compound	space group	system	method	remark	result
amorphous CdO gate dielectric on 4H-SiC	-	-	ML-r2SCAN with hybrid band edges	a learned potential made the glass; this method failed a lab check	electron barrier -1.8 eV
sodium lanthanum neptunium telluride Na$_{3}$LaNp$_{2}$Te$_{6}$	C2/m	-	ML-r2SCAN and r2SCAN+rVV10	-	electronic permittivity 7.0
VMo7PdAu3	P2/m	-	ML-r2SCAN	-	shear modulus 68 GPa
vanadium ruthenium copper germanide V$_{2}$Ru$_{4}$CuGe	P4/mmm	Cu–Ru antisite pair, charge: 0	ML-r2SCAN	-	energy to exchange two nearby atoms 0.0 eV
CsCl-type CdTb	-	Cd–Tb antisite pair, charge: 0	ML-r2SCAN	-	energy to exchange two nearby atoms 1.6 eV
LiYF$_{4}$(112) covered by Zr(0001)	-	-	ML-r2SCAN+rVV10	this method failed a lab check	work of separation 1.0 J/m²
AlSi3N5	P4212	Si on Al's site	ML-HSE06	further charges may be stable	transition level above valence band (+1/0) 4.7 eV
(0001) intermetallic Mn$_{7}$In$_{2}$ surface	P-3m1	-	ML-r2SCAN	-	surface energy 1.2 J/m2